| compound | space group | system | theory | remark | result |
|---|---|---|---|---|---|
| Zn2CaO3 | Immm, No. 71 | neutral vacancy on the O sublattice, O-rich | ML-r2SCAN+U | - | defect formation energy 4.51 eV |
| monolayer Bi2Se3 on VN(100) | - | - | ML-r2SCAN+rVV10 with HSE06 band edges | this method failed a lab check | electron barrier -0.87 eV |
| junction between Si0.09375Ge0.90625 and Si0.25Ge0.75 on a (110) Ge substrate | - | - | ML-HSE06 with spin–orbit coupling | this method failed a lab check | hole barrier from the first layer into the second 0.10 eV |
| LuTa2N2 | R-3m | - | ML-DFT-r2SCAN | - | shear modulus 138 GPa |